| compound | space group | case | functional | remark | result |
|---|---|---|---|---|---|
| GaSb0.6875As0.3125/Cd0.25Zn0.75Se heterostructure (substrate: InP(110)) | - | - | ML-HSE06 with spin–orbit coupling | this method failed a lab check | valence band offset ΔEv (positive if lower in the second layer) 1.49 eV |
| CoSi3B4C3(01-12) surface | P3m1 | - | ML-DFT-r2SCAN | - | surface energy 2.20 J m⁻² |
| Hg0.5Zn0.5S0.3125Se0.6875/ZnTe on In0.5Al0.5As(001) | - | - | ML-HSE06 with spin–orbit coupling | this method failed a lab check | conduction band offset ΔEc (positive if lower in the first layer) 1.66 eV |
| Y3AuIn3Ge2 | P-62m | - | ML-DFT-r2SCAN | - | bulk resistivity at room temperature 68 uOhm cm |
| La2Ca2S5 | R-3m | - | ML-DFT-r2SCAN | - | electronic dielectric constant 5.25 |
| BaMo3O10 | P31 | - | ML-r2SCANh | - | electronic dielectric constant 4.16 |
| GaInO3(001) surface | Pnma | - | ML-DFT-r2SCAN | - | surface energy 1.22 J m⁻² |
| amorphous Si71Zr17Al12 oxynitride with 32% N | - | - | ML-r2SCAN with HSE06's shift | a learned potential made the glass; this method failed a lab check | predicted Tauc bandgap Eg 4.08 eV |
| TiAl(101) on Li-ended LiAlO2(101) (γ-LiAlO2 structure) | - | - | ML-r2SCAN+rVV10 | this method failed a lab check | ideal work of separation (W_sep) 1.06 J m⁻² |
| Pm-3m SrTl(100) on P-4m2 InGaSb2(100) [zincblende (110)] | - | - | ML-r2SCAN+rVV10 with HSE06 band edges | this method failed a lab check | n-type barrier height -0.04 eV |
| Y3ScO | Pm-3m | - | ML-DFT-r2SCAN | - | bulk modulus K 67 GPa |
| ScZnO2 | Pc | neutral vacant O site (Va_{O}), μ_O at the O-rich limit | ML-DFT-r2SCAN | - | formation enthalpy 5.63 eV |
| ZnO(000-1) covered by NbNi3 | - | - | ML-r2SCAN with HSE06 band edges | this method failed a lab check | n-type barrier height 0.23 eV |
| a-SiO2/a-HfO2 interface with Bi–In oxide interlayer (cation ratio 75:25) | - | - | ML-DFT-r2SCAN | a learned potential made the glass; this method failed a lab check; the HfO2 is largely crystalline | Vt shift -0.586 V |
| MoAcN3(211) surface | P4mm | - | ML-DFT-r2SCAN | - | surface energy 1.18 J m⁻² |
| BePdSr2 | R3m | - | ML-r2SCAN+rVV10 | - | bulk modulus K 25.1 GPa |